# Machine-learning estimates for possibly hypothetical materials (not first-principles results)

When N-terminated diamond(100) with a NbPd3 overlayer is calculated with ML-r2SCAN with HSE06 band edges (remark: this method failed a lab check), the Schottky barrier to the conduction band is 3.34 eV.